# Estimates from a network trained on simulations for materials that may not exist

We ran ML-r²SCAN+rVV10 with HSE06 band edges on gold(111) deposited on lanthanum aluminate (10−10) (rhombohedral perovskite structure) and found that its Schottky barrier height for electrons is 2.6 eV.
We ran ML-r²SCAN with HSE06 band edges on SiGe(001) with a RhSn2 overlayer (remark: this method failed a lab check) and found that its Schottky barrier height for electrons is 0.8 eV.